Machine-learning estimates, not calculations

When Cu(111)/CrB-structured YSi(111) is calculated with ML-estimated r2SCAN+rVV10 (remark: this method has passed no lab check, and failed one on pairs that react), the interfacial work of separation is 2.42 J/m^2.
We ran ML-estimated r2SCAN+rVV10 on Pm-3m Sc3InN(100) on P21/c TaON(100) (remark: this method failed a lab check: work of separation) and found that its interfacial work of separation is 2.4 J/m^2.
When Ni(001)/TaN(10−10) (tungsten carbide type) is calculated with ML-estimated r2SCAN+rVV10 (remark: this method has passed no lab check, and failed one on pairs that react), the interfacial work of separation is 3.1 J/m^2.
When Pm-3m PdCu3(110) on I-4 Cu2ZnSnS4(100) is calculated with ML-estimated r2SCAN+rVV10 (remark: this method failed a lab check: work of separation), the interfacial work of separation is 1.92 J/m^2.
When AlInN2(110) [wurtzite (10-10)]/CaSb2O6(10-11) is calculated with ML-estimated r2SCAN+rVV10, the interfacial work of separation is 1.69 J/m^2.
We ran ML-estimated r2SCAN+rVV10 on P6/mmm VB2(10-12) on P-31m BaSb2O6(11-20) (remark: this method failed a lab check: work of separation) and found that its interfacial work of separation is 3.25 J/m^2.
When GaP(111)A/hexagonal Si3N4(0001) is calculated with ML-estimated r2SCAN+rVV10, the interfacial work of separation is 2.27 J/m^2.
We ran ML-estimated r2SCAN+rVV10 on CdTe(110)/BiInO3(100) and found that its interfacial work of separation is 0.49 J/m^2.
We ran ML-estimated r2SCAN+rVV10 on V2C(110)/Co2MnGa(110) and found that its interfacial work of separation is 4.51 J/m^2.
When NdAlO3(0001)/Ge(111) is calculated with ML-estimated r2SCAN+rVV10, the interfacial work of separation is 1.02 J/m^2.
We ran ML-estimated r2SCAN+rVV10 on P42/mnm MoO2(100) on Cmcm BaPdS2(110) (remark: this method failed a lab check: work of separation) and found that its interfacial work of separation is 0.64 J/m^2.
When TiGa3(001)/Nb5Te4(110) is calculated with ML-estimated r2SCAN+rVV10, the interfacial work of separation is 1.54 J/m^2.
We ran ML-estimated r2SCAN+rVV10 on PtO2(100)/ScPtSb(110) and found that its interfacial work of separation is 3.59 J/m^2.
We ran ML-estimated r2SCAN+rVV10 on Ru(0001)/CdCN2(01-12) (remark: this method failed a lab check: work of separation) and found that its interfacial work of separation is 1.32 J/m^2.
When Ru(10-10)/RuSe2(100) is calculated with ML-estimated r2SCAN+rVV10 (remark: this method failed a lab check: work of separation), the interfacial work of separation is 2.85 J/m^2.
When LaSb(100)/MgF2(100) is calculated with ML-estimated r2SCAN+rVV10 (remark: this method failed a lab check: work of separation), the interfacial work of separation is 0.73 J/m^2.